A fitted model's guesses for real and hypothetical materials (not simulated directly)

ML-r²SCAN run on Si (I41/amd), single osmium impurity atom finished: heat of solution from its element = 0.28 eV
ML-r²SCAN run on Mo, single titanium impurity atom finished: heat of solution from its element = -0.98 eV
ML-HSE run on RbMn3TlS4 (P1) finished: estimated band gap = 2.47 eV
an ML model of the study of adsorption in HSE06+D4 (starting from r2SCAN's structures) run on Pd3Se2(10-11) surface (R32) finished: adsorption energy of C by HSE06+D4 = 3.96 eV
ML-r2SCAN+rVV10 run on amorphous magnesium boron oxynitride (Mg0.54B0.46O0.721N0.339) (remark: a learned potential made the glass) finished: formation energy = -2.19 eV/atom
ML-r²SCAN run on LiErMg7Sc16Si2 (Pmmm) finished: bulk modulus = 54 GPa
ML-HSE run on HgS (P3221), point defect Li(Hg) (remark: further charges may be stable) finished: transition level above valence band (0/-1) = 0.52 eV
ML-GGA-PBEsol run on Zn11Pb3Zr4Mn2Te10 (I-4m2), (105) surface finished: surface energy = 0.63 J/m²
ML-r²SCAN run on GeW2O6(210) surface (P42/mnm) finished: surface energy = 1.38 J/m²
ML-r2SCAN with HSE06 band edges run on CdN2 (I4122), Te on N's site, in the growth that favours it most (remark: further charges may be stable) finished: formation energy with Fermi level in mid gap = 3.37 eV
ML-r²SCAN run on ScPt/AlAs (110) finished: interface energy = 0.44 J/m²
ML-r²SCAN run on Co2CuGe2(011) surface (Pmma) finished: work function = 4.70 eV
ML-r²SCAN run on Ga2CuSc (Amm2) finished: plasma frequency = 4.69 eV
ML-HSE run on MgBiO2Br (Cmcm) finished: estimated band gap = 4.17 eV
ML-HSE run on AlN (P63mc), point defect Fe(Al) (remark: further charges may be stable) finished: transition level above valence band (0/-1) = 3.42 eV
ML-GGA-PBEsol run on Co2Ni (P-3m1), neutral Co vacancy, Co-rich finished: formation energy = 1.86 eV
ML-r²SCAN run on Ru (P63/mmc), dilute Si solute finished: heat of solution from its element = -0.48 eV
ML-HSE run on amorphous Al0.94Ta0.06Ox (remark: a learned potential made the glass) finished: estimated gap with tail states = 5.25 eV
ML-r²SCAN run on Sc2Mg6Au (Fm-3m) finished: estimated band gap = 0.00 eV
ML-r²SCAN run on K2RbIn3Ge3Cl18(100) surface (P-1) finished: ionization energy = 7.00 eV
ML-r²SCAN run on BaLaPd4GeSi3 (P21/m) finished: plasma frequency = 3.98 eV
ML-r²SCAN run on Ag16Ga8Al8OSe31 (P1), point defect Vac(Al)^×, Al-rich regime finished: formation energy = 4.45 eV
ML-RPBE run on Sr3Zr3Zn2Ag5Sn3(10-1) surface (P1) finished: adsorption energy of O by RPBE = -2.03 eV
ML-r2SCAN+rVV10 run on CsNaLiCaAgSb2 (P21) finished: bulk modulus = 26.1 GPa
ML-r2SCAN+rVV10 run on Sc5CN4 (I4/m), point defect Vac(N)^×, N-rich regime finished: formation energy = 1.02 eV
ML-r2SCAN+U run on BaCrCoCuF7(210) surface (Pc) finished: ionization energy = 4.60 eV
ML-r²SCAN run on amorphous Ni0.74W0.16Ti0.1 (remark: a learned potential made the glass) finished: density = 10.87 g/cm³
ML-r²SCAN run on Zn5Ga6Ir9N5 (P2/m) finished: formation energy = -0.23 eV per atom
ML-r²SCAN run on Zn3InN3(001) surface (P2/m) finished: surface energy = 0.78 J/m²
ML-r²SCAN run on InGa (Im-3m), (100) surface finished: surface energy = 0.40 J/m²
ML-r²SCAN run on Be2Fe/Cd2SeTe (001) finished: interface energy = 1.65 J/m²
ML-r2SCAN with HSE06 band edges run on Ti3Sn7O20 (Cmmm), point defect Pa(Ti), at the defect's most favorable μ limit (remark: further charges may be stable) finished: formation energy with Fermi level in mid gap = 0.65 eV